A machine-learned model estimated all of the following values to approximate the stated functional; they are not calculations or measurements. Some random noise has been added.

What does surrogate r2SCAN+rVV10 give for the relaxed separation work (lower of the values for leaving the impurity on the film or on the substrate) of RuAl(110)/β-silicon nitride-type Si3N4(10-10) with N at a coverage of 0.22 ML between film and substrate (remark: this method failed its lab check)? 2.2 J/m².
Within surrogate r2SCAN+rVV10, the work of adhesion (energy per area to part the interface into relaxed surfaces, leaving the impurity where the energy is lower) for Sn(100) deposited over C at a coverage of 0.20 ML on BaO(001) (rock salt structure) (remark: this method failed a lab check: a work of adhesion's change between two substrates) comes to 1.0 J/m2.
The relaxed work of separation (impurity left on the energetically preferred surface) obtained with surrogate r2SCAN+rVV10 for the Pd(001)/rock salt-type MgO(110) boundary decorated with C at a coverage of 1.05 ML (remark: this method failed a lab check: a work of adhesion's change between two substrates) is 2.0 J/m².
The value we adopt for the surrogate HSE06 pair binding strength (energy by which the neutral pair lies below its separate neutral constituents) of the nearest-neighbour pair of the Ta_Ge substitutional defect and interstitial Ag in SiGe, ordered as zinc blende (the real alloy is random) is 1.1 eV.
Result for the interface between Ag(001) and ζ-Fe2N-type Mo2C(111) containing C at a coverage of 0.18 ML (remark: not checked against measurements), surrogate r2SCAN level, work of adhesion (energy per area to part the interface into relaxed surfaces, leaving the impurity where the energy is lower): 1.9 J/m2.
[surrogate HSE06] The attachment energy (one extra neutral interstitial joining a neutral cluster, positive if bound) for an extra W atom between lattice sites added to the vacancy-centred N2V cluster in germanium is about 4.55 eV.
Surrogate HSE06 predicts the binding energy for a single Ti interstitial immediately neighbouring the Li_C substitutional defect in C (remark: all defects neutral) to be about 10.79 eV.
As for Sb substituting for Si sitting between the ReSi (relaxed from COD 4124670) film and the Si(111) surface (remark: an idealized interface), the segregation energy per dopant atom with surrogate r2SCAN comes out at about -1.0 eV.
In the surrogate HSE06 description of one Cr atom in place of a host Ti atom directly beside a single Cu atom replacing Ti in tetragonal SrTiO3, the pairing energy (isolated neutral defects minus neutral pair, positive if bound) is about 0.8 eV.
The surrogate HSE06 value of the association energy (energy released on pairing, with all species neutral) for the Ni interstitial and one Fe atom in an interstitial position side by side in wurtzite ZnO is 1.38 eV.
For a system consisting of interstitial N added to a vacancy whose nearest neighbours include four Zn in Ge, the surrogate HSE06 sequential binding energy (energy with which the preformed neutral cluster holds one further neutral interstitial) is 3.8 eV.
Turning to Br occupying one S site and O occupying one S site side by side in ZnS (remark: all defects neutral), the surrogate HSE06 pair binding energy amounts to about 0.8 eV.
This section concerns a defect pair in SiGe, ordered as zinc blende (the real alloy is random) with S substituting for Si next to one Sb atom in place of a host Si atom, whose neutral-pair binding energy (positive when the pair is more stable than its separate neutral parts) in surrogate HSE06 is about 0.2 eV.
Evaluating the pair binding energy (energy of the isolated neutral defects minus that of the neutral pair) for an extra N atom between lattice sites in the first coordination shell of an extra Au atom between lattice sites in wurtzite GaN with surrogate HSE06 gives 0.7 eV.
The surrogate r2SCAN+rVV10 functional places the work of separation for an overlayer of Au(111) on Pd-ended PdCoO2(0001) (delafossite structure) with 12.5 atoms/nm² of S at the buried interface (remark: this method has passed no lab check, and failed one on pairs that react) at about 0.4 J/m².
